Estimates, from a fitted model

Columns: ML-estimated band gap [eV]; ML-estimated Young's modulus [GPa]; ML-estimated bulk modulus [GPa]; ML-estimated formation enthalpy [eV/at.]; ML-estimated thermal conductivity κ [W/(cm K)]
Lu₄Mn₇Se₃O₂₆ | 2.3 115 106 -2.21 0.0244
LiErS2 | 3.6 82 53 -2.10 0.0301
Ag₃SBr₀.₅₄I₀.₄₆ | 1.0 30.6 44.2 -0.23 0.00244
Mn0.95Pt0.05I2 | 3.8 23.6 17.6 -0.75 0.0138
ZnZr₂(AsO₅)₂ | 4.9 150 135 -2.49 0.0340
SnSe₀.₂₇S₀.₇₃ | 1.0 48.7 36.0 -0.51 0.0109
SbGeBSe₄ | 1.6 34.0 23.7 -0.29 0.0111
La₂CoPO₆ | 2.5 155 139 -3.06 0.0260
CsTiRbSe3 (space group Cmcm) | 1.5 26.3 18.8 -1.42 0.0060
EuScTlS₃ | 1.5 76 52 -1.86 0.0113
Sr₂LaFeAg₆S₈ | 1.4 58 58 -1.02 0.00472
ZnSe₀.₉₃Te₀.₀₇ | 2.5 75 64 -0.84 0.074
Li₃SBrO₄ | 7.3 53 39.4 -2.06 0.0165
Cu₁.₈Se₀.₉Te₀.₁ | 1.3 46.0 79 -0.19 0.0143
Co₀.₀₈Ni₁.₉₂Te₃O₈ | 3.7 80 52 -1.20 0.0214
Pb0.01Ba0.99HF | 3.6 52 39.6 -2.40 0.0224
Cd12Al8Ge17O58 | 4.3 167 149 -2.14 0.0323
KV₂FeO₇ | 1.8 69 49.1 -2.25 0.0276
Ba₂InSbO₆ (space group P2₁/c) | 3.1 217 160 -2.51 0.057
CdSnS₄Ge | 2.2 42.4 30.7 -0.54 0.0087
TiWO₄ | 0.63 257 220 -2.63 0.0393
Ca₉B₁.₇Co₀.₃C₄Cl₈ | 2.0 59 46.0 -1.62 0.0182
FeSi₄As₄ (space group P1) | 0.9 158 90 -0.21 0.057
Li₀.₉Zn₀.₀₅Ge₁.₉₅Ga₀.₁N₃ | 3.7 213 140 -0.50 0.166